Predictions of a model fitted to DFT for materials that may not exist (not first-principles results):

We ran ML-r²SCAN+rVV10 on ZrSe₂ monolayer/Tl(0001) and found that its unrelaxed work of separation is 0.62 J/m².
We ran ML-r2SCAN meta-GGA on YPdAg (space group I4mm) and found that its resistivity at 300 K is 12.1 μΩ cm.
When the In₀.₁₂₅Al₀.₈₇₅N/Al₀.₅₆₂₅Ga₀.₄₃₇₅N heterojunction on Al₀.₀₆₂₅Ga₀.₉₃₇₅N(0001) is calculated with ML-HSE06+SOC (remark: this method failed a lab check), the electron barrier from the first layer into the second is 0.04 eV.
We ran ML-r2SCAN meta-GGA on TlZnBO3 (space group P-1) and found that its electronic permittivity by r2SCAN is 3.70.
We ran ML-DD-RSH-CAM on rhodium on the arsenic site in MgBeSn₂As₄ (magnesium beryllium tin arsenide) (space group I4̄, No. 82) (remark: further charges may be stable) and found that its transition level above valence band (0/-1) is 0.76 eV.
We ran ML-r²SCAN+rVV10 with HSE06 band edges on AgInTe₂(110) deposited on BaWO₄(001) and found that its valence offset (film less substrate) is 3.37 eV.
When non-crystalline ZrO₂-La₂O₃-Al₂O₃ (molar ratio 68.4:16.4:15.1) is calculated with ML-r²SCAN with HSE06's shift (remark: a learned potential made the glass; this method failed a lab check), the estimated Tauc gap is 5.33 eV.
When BeSrSiO₄ (space group P2₁2₁2₁, No. 19) is calculated with ML-HSE06 hybrid DFT, the electronic permittivity is 2.81.